Compound	Space group	Method	Remark	Result
La-Y-Al compound LaY5Al4	P4/mmm, No. 123	ML-DFT (r2SCAN)	-	formation energy -0.3 eV per atom
glassy Sb–Te–Se (58 at.% Sb, 18 at.% Te and 24 at.% Se)	-	an ML model of a learned potential	-	density 5.8 g/cm³
Ca-W-Ti compound Ca5W2Ti7	P-1, No. 2	ML-DFT (r2SCAN)	without LO-TO splitting	highest zone-center phonon frequency 293 cm⁻¹
glassy Ta-Si-O-N (cation ratio Ta:Si = 57:43, N/(N+O) = 0.3)	-	ML-hybrid DFT (HSE06)	a learned potential made the glass	predicted gap with tail states 3.3 eV
copper gallium rhodium hydride (CuGa2RhH7)	P63/mmc, No. 194	ML-hybrid DFT (HSE06)	-	predicted band gap 0.0 eV
CuCl(110)/AgGaS2(110) stack	-	ML-r2SCAN+rVV10	this method failed a lab check	work of separation 0.7 J/m²
LiSrP	P-6m2	ML-DFT (r2SCAN)	without LO-TO splitting	highest zone-center phonon frequency 405 cm⁻¹
Pt-Zn-Sn compound Pt15Zn4Sn	P4/mmm, No. 123	ML-DFT (r2SCAN)	-	formation energy -0.4 eV per atom
strontium calcium cerium phosphide (SrCaCe2P4)	P2/m, No. 10	ML-hybrid DFT (HSE06)	-	predicted band gap 1.1 eV
glassy TaYTiOx (Ta:Y:Ti = 53:37:10)	-	ML-r2SCAN+rVV10	a learned potential made the glass	Young's modulus 104 GPa
glassy ZrLaGeOx (Zr:La:Ge = 66:30:4)	-	ML-r2SCAN+rVV10	a learned potential made the glass	density 5.7 g/cm³
glassy Ge–Si–Se (43 at.% Ge, 13 at.% Si and 44 at.% Se)	-	ML-r2SCAN with HSE06's shift	a learned potential made the glass; this method failed a lab check	predicted Tauc gap 0.9 eV
glassy Sb–Te–Se (54 at.% Sb, 15 at.% Te and 31 at.% Se)	-	ML-r2SCAN with HSE06's shift	a learned potential made the glass; this method failed a lab check	predicted Tauc gap 0.6 eV
platinum copper germanide (Pt2CuGe4)	Cc, No. 9	ML-DFT (r2SCAN)	-	plasma frequency 3.6 eV
Ba2TeS4	P21/c	ML-r2SCAN+rVV10	-	bulk modulus 32 GPa
Mg-Rh-Co-Sn compound Mg3Rh2Co2Sn4	Immm, No. 71	ML-DFT (r2SCAN)	-	plasma frequency 2.7 eV